Machine-learning estimates, not calculations

## PtTe(0001) [R-3m]/Pb(100) [Fm-3m] stack
ML-predicted r2SCAN+rVV10 results
separation work: 0.76 J/m2

## film of Ga(010) on ZrO2-terminated cubic perovskite-structured BaZrO3(001)
ML-predicted r2SCAN+rVV10 results
remark: this method failed a lab check: a work of adhesion's change between two substrates
ideal work of separation (W_sep): 0.8 J/m2